Approximate values from a learned model (not calculations)

cubic Be₄CuPd (space group F-43m)
functional: ML-PBEsol
estimated band gap: 0.00 eV